NbNiMg [I4mm, tetragonal] / ML-r2SCAN meta-GGA / resistivity times mean free path along worst axis: 13.6 ×10⁻¹⁶ Ω m²
V4Si2SN [P-3m1, trigonal] / ML-r2SCAN meta-GGA / resistivity times mean free path along worst axis: 24.5 ×10⁻¹⁶ Ω m²
Ti6RuC4 [Cmcm] / ML-r2SCAN meta-GGA / resistivity times mean free path along worst axis: 42.3 ×10⁻¹⁶ Ω m²
Sr2Pt3PdGa4 [P-4m2, tetragonal] / ML-r2SCAN meta-GGA / resistivity times mean free path along worst axis: 33.3 ×10⁻¹⁶ Ω m²
Ba2TaZn2 [Cmmm] / ML-r2SCAN meta-GGA / resistivity times mean free path along worst axis: 68 ×10⁻¹⁶ Ω m²
La6Pd2N [P21/c] / ML-r2SCAN meta-GGA / resistivity times mean free path along worst axis: 38.5 ×10⁻¹⁶ Ω m²
Sr2Cu2Al [Immm, orthorhombic] / ML-r2SCAN meta-GGA / resistivity times mean free path along worst axis: 39.2 ×10⁻¹⁶ Ω m²
ScCo2Ga9 [C2, monoclinic] / ML-r2SCAN meta-GGA / resistivity times mean free path along worst axis: 39.5 ×10⁻¹⁶ Ω m²
Sr2Al4Ga3Fe15AgPd3 [P4mm, tetragonal] / ML-r2SCAN meta-GGA / resistivity times mean free path along worst axis: 63 ×10⁻¹⁶ Ω m²
Zr3Ru2Cu [P4/mmm, tetragonal] / ML-r2SCAN meta-GGA / resistivity times mean free path along worst axis: 18.2 ×10⁻¹⁶ Ω m²
La6Ta16Si6Sn2Pd9 [P-6, hexagonal] / ML-r2SCAN meta-GGA / resistivity times mean free path along worst axis: 74 ×10⁻¹⁶ Ω m²
Eu-123 (Ba2EuCu3O7) / ML-r2SCAN meta-GGA / resistivity times mean free path along worst axis: 336 ×10⁻¹⁶ Ω m²
Rh4SnP3 [Pm, monoclinic] / ML-r2SCAN meta-GGA / resistivity times mean free path along worst axis: 42.9 ×10⁻¹⁶ Ω m²
La2PtIr3Al4 [P-4m2, tetragonal] / ML-r2SCAN meta-GGA / resistivity times mean free path along worst axis: 25.0 ×10⁻¹⁶ Ω m²
Ba2RhSb [Cmcm] / ML-r2SCAN meta-GGA / resistivity times mean free path along worst axis: 260 ×10⁻¹⁶ Ω m²
RuAu4Si2 [R-3m, rhombohedral] / ML-r2SCAN meta-GGA / resistivity times mean free path along worst axis: 20.0 ×10⁻¹⁶ Ω m²
Ti2Pd6Ni [Fmmm, orthorhombic] / ML-r2SCAN meta-GGA / resistivity times mean free path along worst axis: 21.4 ×10⁻¹⁶ Ω m²
Hf6Si2S [C2/m, monoclinic] / ML-r2SCAN meta-GGA / resistivity times mean free path along worst axis: 33.8 ×10⁻¹⁶ Ω m²
CuFeGa [C2/m, monoclinic] / ML-r2SCAN meta-GGA / resistivity times mean free path along worst axis: 19.5 ×10⁻¹⁶ Ω m²
AgRu4Y8 [R-3m, rhombohedral] / ML-r2SCAN meta-GGA / resistivity times mean free path along worst axis: 33.6 ×10⁻¹⁶ Ω m²
Ag6CoF12 [P-1, triclinic] / ML-r2SCAN+U / resistivity times mean free path along worst axis: 264 ×10⁻¹⁶ Ω m²
HfPd6Pt5 [Immm, orthorhombic] / ML-r2SCAN meta-GGA / resistivity times mean free path along worst axis: 13.1 ×10⁻¹⁶ Ω m²
Sc3NiAs2S4 [Imm2] / ML-r2SCAN meta-GGA / resistivity times mean free path along worst axis: 331 ×10⁻¹⁶ Ω m²
Os2Rh3Si2 [R3m, rhombohedral] / ML-r2SCAN meta-GGA / resistivity times mean free path along worst axis: 16.7 ×10⁻¹⁶ Ω m²
ZrGa2Pd3 [C2/c] / ML-r2SCAN meta-GGA / resistivity times mean free path along worst axis: 31.0 ×10⁻¹⁶ Ω m²
Zn3In3Ga8 [Immm, orthorhombic] / ML-r2SCAN meta-GGA / resistivity times mean free path along worst axis: 12.4 ×10⁻¹⁶ Ω m²
Zr2PdNiCu2In2 [P-4m2, tetragonal] / ML-r2SCAN meta-GGA / resistivity times mean free path along worst axis: 20.0 ×10⁻¹⁶ Ω m²
Y3Mg9Ti2 [Immm] / ML-r2SCAN meta-GGA / resistivity times mean free path along worst axis: 41.9 ×10⁻¹⁶ Ω m²
HfNB4 [Immm, orthorhombic] / ML-r2SCAN meta-GGA / resistivity times mean free path along worst axis: 16.2 ×10⁻¹⁶ Ω m²
Pd5VSn2 [P-4m2, tetragonal] / ML-r2SCAN meta-GGA / resistivity times mean free path along worst axis: 34.8 ×10⁻¹⁶ Ω m²
Ca3Ti6AsPd2Rh6 [P3m1, trigonal] / ML-r2SCAN meta-GGA / resistivity times mean free path along worst axis: 50.0 ×10⁻¹⁶ Ω m²
Y3PtIn2V3 [P-62m, hexagonal] / ML-r2SCAN meta-GGA / resistivity times mean free path along worst axis: 68 ×10⁻¹⁶ Ω m²